Surrogate-model predictions

HfO2 (Pca21), Ag on Hf's site next to C on Hf's site
functional: ML-predicted DFT-HSE06
remark: shallow levels aren't counted
transition level above valence band (-3/-5): 4.79 eV

rhombohedral LaAlO3, complex formed by indium incorporated on the lanthanum sublattice and carbon incorporated on the oxygen sublattice (InLa–CO)
functional: ML-estimated DFT-HSE06
remark: shallow levels aren't counted
transition level above valence band (0/-1): 2.99 eV

baddeleyite (ZrO2), complex formed by sodium incorporated on the zirconium sublattice and fluorine incorporated on the oxygen sublattice (NaZr–FO)
functional: ML-predicted DFT-HSE06
remark: shallow levels aren't counted
transition level above valence band (+2/0): 0.48 eV

sinoite (Si2N2O), complex formed by boron incorporated on the silicon sublattice and silver incorporated on the silicon sublattice (BSi–AgSi)
functional: estimated DFT-HSE06
remark: shallow levels aren't counted
transition level above valence band (0/-1): 1.27 eV

AlN, complex formed by nickel incorporated on the aluminum sublattice and silver incorporated on the aluminum sublattice (NiAl–AgAl)
functional: estimated DFT-HSE06
remark: shallow levels aren't counted
transition level above valence band (-1/-2): 1.98 eV

β-Ga2O3 (C2/m), complex formed by the vanadium interstitial and phosphorus incorporated on the gallium sublattice
functional: ML-DFT-HSE06
remark: shallow levels aren't counted
transition level above valence band (+4/+3): 2.58 eV

GaN, complex formed by tin incorporated on the gallium sublattice and hafnium incorporated on the gallium sublattice (SnGa–HfGa)
functional: estimated DFT-HSE06
remark: shallow levels aren't counted
transition level above valence band (+1/0): 3.17 eV

β-Si3N4, complex formed by niobium incorporated on the silicon sublattice and niobium incorporated on the silicon sublattice (NbSi–NbSi)
functional: ML-DFT-HSE06
remark: shallow levels aren't counted
transition level above valence band (-1/-2): 4.76 eV